Neural-network predictions

Compound; Method; Minimum atom–atom distance between film and substrate [Å]
I4/mcm CuAl2(110) on P4mm TeTiO3(210); ML-r2SCAN+rVV10; 1.78
Pm(0001)/SiO2(100) (I-42d); ML-r2SCAN+rVV10; 2.28
AuZn(110)/Ca3SnO(110); ML-r2SCAN+rVV10; 2.75
Ti6O(10-11)/ScRh3(100); ML-r2SCAN+rVV10; 2.33
SrHg(100)/Li3NbO4(100); ML-r2SCAN+rVV10; 2.54
Na2PtO2(001)/RbSmO2(0001); ML-r2SCAN+rVV10; 2.90
Pa(110)/La2O2Te(101); ML-r2SCAN+rVV10; 2.36
LiTl(110)/CaCd2Sb2(10-11); ML-r2SCAN+rVV10; 2.81
tetragonal GeO2(100)/cubic ZrO2(110); ML-r2SCAN+rVV10; 1.84
HfIr3(111)/Sb2S3(100); ML-r2SCAN+rVV10; 2.26
LaMg(100)/TiO2(110) (P42/mnm); ML-r2SCAN+rVV10; 2.26
Fd-3m ZnAl2S4(110) on P63mc AlN(0001)A; ML-r2SCAN+rVV10; 1.79